Q: What does ML-DFT-r2SCAN give for Mg₂Cu (Cm, #8)?
A: The average elastic wave velocity v_m is 3.35 km/s.

Task: estimate the ML-DFT-r2SCAN result for BaSrLa (P-31m).
Answer: average elastic wave velocity v_m 1.57 km/s

Q: What does ML-DFT-r2SCAN give for CaLa₂Ir₂ (P4/mbm, #127)?
A: The average elastic wave velocity v_m is 1.73 km/s.

Task: estimate the ML-DFT-r2SCAN result for Y₃Mo₂N₆ (C2/m, #12).
Answer: average elastic wave velocity v_m 4.27 km/s